Estimates, from a fitted model

For each compound: ML-estimated highest phonon frequency [meV]; ML-estimated Young's modulus [GPa]
P₂S₂Y₅ = 41.4 126
GdGa4Co3O12 = 89.1 259
Fe2.86O4Ti0.14 = 81.5 166
As₂Ba₂Mg = 31.0 52
Ag₈Cl₃RbRe₆ = 34.9 78
Gd₂S₂Se = 35.1 84
monoclinic BeFeHO₅Si (P2₁/c) = 261 175
Cs2Hf0.99Re0.01Cl6 = 39.7 16.8
rubidium copper trifluoride = 60.2 69
triclinic FGe₂H₂N₃ (P1̄) = 301 79
CuGa₂S₄ = 46.9 71
Hg₀.₆₆Mg₀.₃₄Se = 36.0 40.1
N₂PdSr = 111 136
O₆SrW₂ = 99.9 134
AsNdSe₄ = 34.8 43.8
Ho2GeB2O8 = 143 233
CuNSe₂ = 105 41.4
LiBr₀.₂₁Cl₀.₇₉ = 29.0 47.7
Fe₂O₁₁W₄ = 100 194
BBiO₇Zn₄ = 134 96
BOY = 104 239
Fe2.64Sn0.08Ge0.92Te2 = 36.6 63
Mg2Re2S7 = 54.6 99
BeFe2CN4 = 200 153
SbBe4O8 = 124 273
BaMg₂O₆Sn₃ = 79.4 74
Mg0.99Mn0.01F2 = 64.4 135
Ca₇H₇K₂P₃ = 129 60
Cd₃Co₃HgTe₇ = 26.4 49.0
FeKO₈W₂ = 124 58
Li16Ta2W3N8O10 = 114 159
Bi₂Ca₄MgO₁₁Te = 87.0 137